A fitted model's guesses for materials that may not exist (not calculations)

| Crystal | Symmetry | Case | Functional | Remark | Result |
|---|---|---|---|---|---|
| RbMg6Sc9In3Au9 | P4/mmm | - | ML-r²SCAN | - | predicted band gap 0.00 eV |
| amorphous SiO2/HfO2 with an oxide layer of 50% Ce and 50% P | - | - | ML-r²SCAN | a learned potential made the glass; this method failed a lab check; the HfO2 is largely crystalline | threshold shift -0.584 V |
| I4/mmm TiGa3(112) on Pnma La2TiO5(100) | - | - | ML-r2SCAN+rVV10 | this method failed a lab check | work of separation 1.29 J/m² |
| hafnium silicon aluminum oxide glass (Si/(Hf+Si+Al) = 0.17, Al/(Hf+Si+Al) = 0.15) | - | - | ML-r²SCAN | a learned potential made the glass | static dielectric constant 14.2 |
| FeHf on amorphous ZrO2 | - | - | ML-r²SCAN | a learned potential made the glass; this method failed a lab check | effective work function 3.75 eV |
| amorphous As10Ge5Te85 | - | - | ML-r2SCAN+rVV10 | a learned potential made the glass | Young's modulus 18.9 GPa |
| Be4Fe3Co3B2 | Amm2, no. 38 | - | ML-r²SCAN | - | mean linear thermal expansion at 300 K 9.2 ppm/K |
| CsNdCuTe3 | Cmcm, no. 63 | - | ML-r²SCAN | - | shear modulus 8.9 GPa |
| amorphous Si31In52Te17 | - | - | ML-r2SCAN+rVV10 | a learned potential made the glass | Young's modulus 46.0 GPa |
| monolayer BiOCl on Au(111) | - | - | ML-r2SCAN+rVV10 with HSE06 band edges | this method failed a lab check | electron barrier 0.13 eV |
| CaAl4CrPt2Rh | C2/m, no. 12 | - | ML-r²SCAN | - | resistivity at 300 K 27.8 μΩ cm |
| ThO2Br2 | P-1, no. 2 | - | ML-r2SCAN+rVV10 | without LO-TO splitting | highest zone-center phonon frequency 875 cm⁻¹ |
| YIrIn6 | P4/mmm, no. 123 | (101) slab | ML-r²SCAN | - | work function 3.92 eV |
| zirconium lanthanum oxide glass (La/(Zr+La) = 0.44) | - | - | ML-r²SCAN | a learned potential made the glass | static dielectric constant 24.7 |
| MgIr2Ga2 | Cc | neutral Mg vacancy, Mg-rich | ML-r²SCAN | - | formation energy 2.17 eV |
| Ba4Y | R-3m, no. 166 | - | ML-r²SCAN | - | plasma frequency 1.52 eV |